## Si/a-Y0.9Hf0.1O1.33N0.15 interface
ML-r²SCAN with hybrid band edges results
remark: a learned potential made the glass; this method failed a lab check
electron barrier: 1.48 eV

## PdAs2 on AlGaN2(10-10)
ML-r²SCAN with HSE06 band edges results
remark: this method failed a lab check
electron barrier: 1.99 eV